Machine-learning estimates, not calculations

orthorhombic Ca₃Ti₂O₇ (110) grown on rhombohedral SrCN₂ (011̄2) / surrogate r²SCAN+rVV10 / interfacial work of separation: 0.8 J/m²
Fm-3m RbF(100) on F-43m ZnS(100) / surrogate r²SCAN+rVV10 / interfacial work of separation: 0.6 J/m²
Fm-3m Ir(110) on Cmcm ZrGe2(001) / surrogate r²SCAN+rVV10 / interfacial work of separation: 4.4 J/m²
I-42d CuBS2(101) on P21 HfZrO4(001) [ferroelectric hafnia (100)] / surrogate r²SCAN+rVV10 / interfacial work of separation: 0.9 J/m²
P4/mmm CoPt(100) on F-43m ZnS(111)B / surrogate r²SCAN+rVV10 (remark: this method failed a lab check: work of separation) / interfacial work of separation: 1.8 J/m²
P63/mmc Ti(0001) on R-3m PtCoO2(01-12) / surrogate r²SCAN+rVV10 / interfacial work of separation: 5.1 J/m²
C2/m Nb2Se(100) on Pm-3m TiRe(110) / surrogate r²SCAN+rVV10 / interfacial work of separation: 3.4 J/m²
P6/mmm LaZn5(10-10) on Fd-3m Ge(111) / surrogate r²SCAN+rVV10 (remark: this method failed a lab check: work of separation) / interfacial work of separation: 2.3 J/m²
rhombohedral GaGeTe (0001) grown on trigonal Nd₂O₂S (0001) / surrogate r²SCAN+rVV10 / interfacial work of separation: 0.4 J/m²
tetragonal MnIr (110) grown on cubic MgAu (110) / surrogate r²SCAN+rVV10 / interfacial work of separation: 3 J/m²
Fm-3m Ir(110) on P63mc MoN(10-11) / surrogate r²SCAN+rVV10 / interfacial work of separation: 4.3 J/m²
cubic LiGa (110) grown on rhombohedral KPrO₂ (101̄4) / surrogate r²SCAN+rVV10 (remark: this method failed a lab check: work of separation) / interfacial work of separation: 0.7 J/m²
hexagonal VB₂ (101̄1) grown on hexagonal Ta₄AlC₃ (0001) / surrogate r²SCAN+rVV10 / interfacial work of separation: 4.8 J/m²
cubic Nb₃Sn (110) grown on tetragonal NiSi₃P₄ (102) / surrogate r²SCAN+rVV10 (remark: this method failed a lab check: work of separation) / interfacial work of separation: 4.6 J/m²
orthorhombic TaNi₃ (100) grown on hexagonal Tl (0001) / surrogate r²SCAN+rVV10 / interfacial work of separation: 2.2 J/m²
P21 HfZrO4(001) [ferroelectric hafnia (100)] on F-43m BeS(100) / surrogate r²SCAN+rVV10 / interfacial work of separation: 2.2 J/m²
cubic LuIr₂ (111) grown on tetragonal NbBO₄ (110) / surrogate r²SCAN+rVV10 (remark: this method failed a lab check: work of separation) / interfacial work of separation: 2.9 J/m²
Fm-3m ScS(100) on R-3 BaSnF6(01-12) / surrogate r²SCAN+rVV10 (remark: this method failed a lab check: work of separation) / interfacial work of separation: 1.5 J/m²
hexagonal Zr₅Al₃C (101̄0) grown on hexagonal LiPd (0001) / surrogate r²SCAN+rVV10 / interfacial work of separation: 3.6 J/m²
tetragonal Co₂B (101) grown on orthorhombic IrSi (101) / surrogate r²SCAN+rVV10 / interfacial work of separation: 3.9 J/m²
tetragonal Zr₃Te (110) grown on cubic Ca₃SnO (110) / surrogate r²SCAN+rVV10 (remark: this method failed a lab check: work of separation) / interfacial work of separation: 1.5 J/m²
cubic RbCaF₃ (110) grown on tetragonal Cu₂CdGeTe₄ (110) / surrogate r²SCAN+rVV10 / interfacial work of separation: 0.5 J/m²
orthorhombic Zr₃AlN (001) grown on cubic LaPd₃ (110) / surrogate r²SCAN+rVV10 / interfacial work of separation: 3.6 J/m²
cubic Ti₃InN (100) grown on tetragonal Ta₂B (001) / surrogate r²SCAN+rVV10 / interfacial work of separation: 4.8 J/m²